Estimates, from a fitted model

# ML-estimated band-gap energy [eV]; ML-estimated atomic volume Ω [Å^3]
As2S2.25O0.75: 2.49 23
As2Fe0.02Os0.98 [Pnnm]: 0.81 16.7
AlSb0.93P0.07: 1.61 28
ZnAgAsS4: 2.11 22
CuInSe0.79S1.21: 1.22 22
Rb6La2NiO7: 2.49 22
BaBiBrO2: 3.48 23
SrMg5Sb4: 0.97 28
CrBi2Cl2O11: 2.95 14.8
In1.65Cu0.4Se2.6: 1.11 27
InSb2S4F: 1.84 23
W0.96Ge0.04S2: 2.05 17.9
Cs2Cd0.16Hg5.84S7: 1.63 28
Ba7Gd2NiSe5S6: 1.87 29
Nb0.05Mo5.95Se10Pb: 0.47 21
TlMg0.1Mo1.9O6: 2.78 15.8
TbAlS3: 2.92 20
BaGa2SiSe6: 2.82 26
GaSbS3: 2.13 24
KPrGeS4: 3.16 26
Ba0.95Sr0.05Sn2P2: 0.81 28
Gd0.931Er0.049Eu0.01Tb0.01AlO3: 7.02 10.5
Mn0.9Zn0.1S1.9: 1.91 19.0
CsKZrSe3: 1.83 34
Dy0.95Tb0.05N3O9: 4.65 13.4
AlCd1.25AgHg0.75S4: 2.13 23
K2Ni0.96Mn0.04F4: 5.04 15.2
KTm9(Cd2S9)2: 2.56 25
Li2MgSnSe4: 2.28 25
LiCu3Ti0.97Rh0.03Te4 [P-43m]: 1.30 25
Sr2.88Ba0.12N0.92O0.06Sb: 1.17 28
CsPbBr1.1Cl1.9: 2.71 36